Estimates for ideal, clean interfaces

## Ru(10-10)/MoSi2(001)
estimated r²SCAN+rVV10 results
ideal work of separation: 5.07 J/m2

## SrGa4(112)/YbHg(110)
estimated r²SCAN+rVV10 results
ideal work of separation: 1.64 J/m2

## HfB2(10-11)/cubic HfO2(110)
estimated r²SCAN+rVV10 results
remark: this method failed a lab check: work of separation
ideal work of separation: 2.03 J/m2

## Mo(110)/Si2N2O(110)
estimated r²SCAN+rVV10 results
remark: this method failed a lab check: work of separation
ideal work of separation: 2.56 J/m2